ML-r2SCAN predicts that Co3Al3O8 (space group Amm2) has a shear modulus of 98 GPa. ML-PBEsol gives the Rh3Pt7(101) surface (space group C2/m) an E_surf of 2.13 J/m2. ML-r2SCAN+rVV10 gives amorphous Al52Hf28Sb20 oxide (remark: a learned potential made the glass) an energy of formation ΔE_f of -2.98 eV per atom. ML-r2SCAN predicts that PdSb2Se4 (space group Fd-3m) has a plasma frequency of 2.19 eV. ML-r2SCAN with HSE06's shift gives a-Al21.7Ta6.8Si5.7P1.4O64.4 (remark: a learned potential made the glass; this method failed a lab check) an estimated Tauc-plot optical bandgap of 5.17 eV. ML-r2SCAN predicts that Cd3Ta on a HfO2 substrate, with 4.5 interfacial O atoms per nm² (remark: a learned potential made the glass) has a work of separation with slabs frozen at the interface geometry of 2.63 J/m2. ML-r2SCAN+rVV10 with HSE06 band edges predicts that the Au(110)–1L-SnSe2 interface (remark: this method failed a lab check) has an n-type Schottky barrier height of 0.03 eV. an ML model of the study of adsorption in HSE06 (starting from r2SCAN's structures) predicts that the Mg2InB2(11-20) surface (space group R-3m) has an E_ad of O using HSE06 of -1.63 eV. ML-r2SCAN gives the S_O + O_S antisite pair in Zn2OS (space group P3m1) (charge: 0) a site-exchange energy for two neighboring atoms of -0.05 eV. ML-r2SCAN predicts that Ru6Y8N7 (space group Cmcm) has a ΔE_f of -1.23 eV per atom. ML-r2SCAN gives platinum in gold at 700 K a free energy of grain boundary segregation of -0.06 eV. ML-r2SCAN+rVV10 gives amorphous Si27As4Se69 (remark: a learned potential made the glass) a Young's modulus of 11.9 GPa. ML-r2SCAN gives amorphous Nb34Sn26O40 (remark: a learned potential made the glass) a static relative permittivity of 24.7. ML-r2SCAN+rVV10 with HSE06 band edges predicts that Br on Se's site in Ba2SiSe4 (space group P21/m) (remark: further charges may be stable) has a transition level ε(0/-1) measured from the VBM of 2.13 eV. an ML model of a dielectric-dependent hybrid + spin-orbit coupling gives the interface of BaxPb1−xSnO3 (x = 0.5) with SrSnO3 (substrate: KNbO3(001)) (remark: this method failed a lab check) a conduction band offset E_c(SrSnO3) − E_c(Ba0.5Pb0.5SnO3) of 0.50 eV. ML-r2SCAN+rVV10 predicts that the (10-12) surface of BiSb2Te3 (space group P-3m1) has an E_surf of 0.42 J/m2. ML-r2SCAN predicts that Sc4PoSe5 (space group I-4) has a shear modulus of 20.3 GPa. ML-DD-RSH-CAM gives a F monovacancy (V_F) in Sr2TeF2 (space group I4/mmm) (remark: further charges may be stable) a transition level ε(+1/0) measured from the VBM of 1.99 eV. ML-r2SCAN+rVV10 predicts that Ag5Au6Ga (space group Immm) has a ΔE_f of -0.07 eV per atom. ML-r2SCAN gives the (110) surface of Sr2ScSbO6 (space group I4/m) an E_surf of 1.41 J/m2. ML-r2SCAN+U gives CdFeGaO4 (space group Imma) (remark: without LO-TO splitting) a highest optical phonon frequency at Γ of 663 cm^-1. ML-r2SCAN gives KLuBeS3 (space group Cmcm) a CBM effective mass of 0.62 mₑ. ML-RPBE gives the Ce2Cr2C3(11-2) surface (space group C2/m) an adsorption energy of atomic nitrogen at the GGA-RPBE level of -1.28 eV. ML-HSE06 + spin-orbit coupling gives the interface of Si with Si1−xGex (x = 0.84375) (substrate: Ge(001)) (remark: this method failed a lab check) a valence band offset E_v(Si) − E_v(Si0.15625Ge0.84375) of -0.42 eV.